Surrogate-model predictions

estimated DFT-HSE06 run on beta-trisilicon tetranitride, Fe at the Si position paired with Al at the Si position (FeSi–AlSi) finished: binding energy (neutral pair from neutral constituents, positive if bound) = 0.53 eV
ML-predicted DFT-HSE06 run on alpha-aluminum(III) oxide [R-3c, rhombohedral], P at the Al position paired with Ca at the Al position (PAl–CaAl) finished: binding energy (Ca(Al)′ + P(Al)′′ -> (Ca(Al)-P(Al))′′′, positive if bound) = -0.29 eV